Approximate values from a learned model for possibly hypothetical materials (not simulated directly):

| Crystal | Space group | Case | Method | Remark | Result |
|---|---|---|---|---|---|
| orthorhombic Ca2Pd5As4 | Fmmm | - | ML-DFT-r2SCAN | - | mean linear thermal expansion at 300 K 15.4 ppm/K |
| CdSe/MgS0.4375Te0.5625 on AlAs0.5Sb0.5(110) | - | - | ML-HSE06 with spin–orbit coupling | this method failed a lab check | electron barrier from the first layer into the second 1.43 eV |
| triclinic SrHgAs2S7 | P-1 | - | ML-DFT-HSE06 | - | predicted band gap 2.59 eV |
| a-GaSbSe (atomic ratio Ga:Sb:Se = 11:20:69) | - | - | ML-r2SCAN+D3 | a learned potential made the glass | formation energy -0.21 eV/atom |
| ZnIn2SnAs4 | I-42m | (001) surface | ML-r2SCAN+rVV10 | - | surface energy 0.87 J/m2 |
| a-Ti13.6La11.8Si6.6Ta2.8O65.2 | - | - | ML-DFT-HSE06 | a learned potential made the glass | predicted gap with tail states 4.63 eV |
| a-Si22.2Zn10.5B4.9O62.3 | - | - | ML-r2SCAN with HSE06's shift | a learned potential made the glass; this method failed a lab check | predicted Tauc gap 4.91 eV |
| a-SiC0.033N0.066 (density 2.607 g/cm³) | - | - | ML-DFT-r2SCAN | a learned potential made the glass | static dielectric constant 18.6 |
| a-GaGeSbSe (atomic ratio Ga:Ge:Sb:Se = 24:16:13:47) | - | - | ML-r2SCAN+D3 | a learned potential made the glass | formation energy -0.32 eV/atom |
| junction between sodium antimonate and CaHf0.25Sn0.75O3, coherently strained to (001)-oriented BaHf0.25Ti0.75O3 | - | - | an ML model of a dielectric-dependent hybrid with spin–orbit coupling | this method failed a lab check | electron barrier from the first layer into the second 2.60 eV |
| amorphous Ta52Hf30Mg18 oxide | - | - | ML-r2SCAN with HSE06's shift | a learned potential made the glass; this method failed a lab check | predicted Tauc gap 4.87 eV |
| ZnIn2Se2S2 | P-42m | - | ML-r2SCAN+rVV10 | - | mean electron mass 0.182 m_e |
| amorphous Ti39Ga30Sc17Y14 oxide | - | - | ML-DFT-r2SCAN | a learned potential made the glass | formation energy -2.96 eV/atom |
| triclinic C24H40N2O12 | P-1 | - | ML-PBE0 | without LO-TO splitting | top optical phonon 3396 cm-1 |
| CdZnGe2As4 | I-4 | (100) surface | ML-DFT-r2SCAN | - | ionization energy 4.98 eV |
| a-B:H (93 at.% B and 7 at.% H, density 2.303 g/cm³) | - | - | ML-r2SCAN+rVV10 | a learned potential made the glass | Young's modulus 330 GPa |
| cubic La9Sc5Al10O36 | Ia-3d | (110) face | an ML model of the study of adsorption in HSE06+D4 (starting from r2SCAN's structures) | - | adsorption energy of Cl by HSE06+D4 -1.40 eV |
| trigonal CaAs2S6 | P-3 | - | ML-DFT-r2SCAN | - | energy of formation -0.50 eV/atom |
| orthorhombic HfTi2GeO8 | Pmn21 | - | ML-r2SCAN and HSE06 | - | static permittivity 43.8 |
| junction between SiGe (28.125% Ge) and germanium, coherently strained to (001)-oriented Si | - | - | ML-HSE06 with spin–orbit coupling | this method failed a lab check | electron barrier from the first layer into the second 0.31 eV |
| amorphous ZrW alloy (atomic ratio Zr:W = 88:12) | - | - | ML-DFT-r2SCAN | a learned potential made the glass | formation energy 0.17 eV/atom |
| Mg2Zn2GeO6 | Pmmm | (010) surface | ML-DFT-r2SCAN | - | ionization energy 5.94 eV |
| amorphous Pb83Si17 oxide | - | - | ML-DFT-r2SCAN | a learned potential made the glass | static dielectric constant 18.0 |
| Na2CdPH | P-1 | - | ML-DFT-HSE06 | - | predicted band gap 1.87 eV |